# Neural-network predictions for possibly hypothetical materials

Task: estimate the ML-r2SCAN+rVV10 shifted to the HSE06 gap result for Rb2K2HgSb2 (R-3m).
Answer: ideal solar cell efficiency η (thickness L = 0.5 μm, direct absorption) 16.6 %

Q: What does ML-r2SCAN+rVV10 give for Na2Ag2NiCl6 (C2/m)?
A: The cohesive energy is 3.17 eV/atom.

Task: estimate the ML-r²SCAN result for Nb3Ru2Ir (Pmma).
Answer: bulk resistivity × electron mean free path 9.8 ×10⁻¹⁶ Ω m²

Task: estimate the ML-r2SCAN+rVV10 result for NiCo3S4 (C2/m).
Answer: imaginary part of the dielectric function at 633 nm 20.3

Task: estimate the ML-r2SCAN+rVV10 result for Zr7NbI16 (P-1).
Answer: estimated band gap with SOC 0.34 eV

Task: estimate the ML-r2SCAN + SOC result for double perovskite Ca2AlTaO6.
Answer: SOC-corrected r2SCAN band gap 4.72 eV

Task: estimate the ML-r²SCAN result for V19Si28Mo2W3 (Cm).
Answer: K 205 GPa

Q: What does ML-r²SCAN give for Sc4Nb2N3S3 (C2/c)?
A: The ω_p,max is 3.20 eV.